Formula	Symmetry	System	Theory	Remark	Result
Li4MoO5	C2/c	(110) surface	ML-r2SCAN	-	ionization energy 5.9 eV
HgAsN	P41212, tetragonal	-	ML-r2SCAN	-	predicted band gap 0.8 eV
CaSnxGe1−xO3 (x = 0.5)/CaSnO3, (001) orientation, at the in-plane lattice constant of LaAl0.5Y0.5O3	-	-	an ML model of a dielectric-dependent hybrid+SOC	this method failed a lab check	hole barrier from the first layer into the second 0.3 eV
NbBa3As3O	Pnma, orthorhombic	-	ML-HSE06	-	predicted band gap 1.6 eV
BiOI monolayer/NiAl(110)	-	-	ML-r2SCAN+rVV10 with HSE06 band edges	this method failed a lab check	electron barrier -0.2 eV
Sn2AgTb	Cmcm, orthorhombic	(112) face	ML-r2SCAN	-	work function 4.1 eV
amorphous aluminum magnesium silicon oxide (Al0.46Mg0.43Si0.11O1.34)	-	-	ML-HSE06	a learned potential made the glass	predicted gap with tail states 4.9 eV
Au2PdSn5	C2/m, monoclinic	(201) face	ML-r2SCAN	-	work function 4.3 eV
TaC(100)/MgAl2O4(100) interface	-	-	ML-r2SCAN+rVV10	this method failed a lab check	work of separation 1.8 J/m²
TiSi3 on amorphous Al2O3	-	-	ML-r2SCAN	a learned potential made the glass	unrelaxed work of separation 1.3 J/m²
K2NaAlH2F4	I4/mmm	-	ML-G0W0 with spin-orbit coupling	-	predicted band gap 9.4 eV
NiB4	C2/m, monoclinic	-	ML-r2SCAN	-	mean linear thermal expansion at 300 K 6 ppm/K
amorphous Nb46Ag36B18 oxynitride with 16% N	-	-	ML-r2SCAN+rVV10	a learned potential made the glass	formation energy -2.0 eV/atom
trimolybdenum silicide (Mo3Si)	P42/n, tetragonal	(001) face	ML-r2SCAN	-	work function 4.5 eV
a-SiO2/(Ti,Sc)O_x/a-HfO2 (Ti:Sc = 75:25 in the interlayer)	-	-	ML-r2SCAN	a learned potential made the glass; this method failed a lab check; the HfO2 is largely crystalline	threshold shift -0.07 V
In6Hf3Te2O21	P21/m, monoclinic	-	ML-r2SCANh	-	static permittivity 18
iron digermanide (FeGe2)	Pnma, orthorhombic	(100) face	ML-r2SCAN	-	work function 4.7 eV
Co2RuCa2	C2/m, monoclinic	-	ML-r2SCAN	-	energy of formation 0.1 eV/atom
silver antimony diselenide (AgSbSe2)	Pnma, orthorhombic	antimony-on-selenium antisite defect (Sb(Se)), under the most favorable growth conditions for the defect	ML-r2SCAN+rVV10 with HSE06 band edges	further charges may be stable	formation energy with Fermi level in mid gap 0.9 eV
pyrochlore gadolinium hafnate	-	-	ML-r2SCAN	-	electronic permittivity by r2SCAN 4.4
InF3(0001) with a BaB2O4(11-20) overlayer	-	-	ML-r2SCAN+rVV10 with HSE06 band edges	-	valence offset (film less substrate) 3.1 eV
amorphous silicon aluminum titanium oxide (Si0.43Al0.42Ti0.15O1.79)	-	-	an ML model of a learned potential	-	density 2.6 g/cm³
C15 yttrium dialuminide	-	(100) face	ML-r2SCAN	-	work function 3.4 eV
PdFe2Mn	P4/mmm, tetragonal	(001) face	ML-r2SCAN	-	surface energy 1.9 J/m2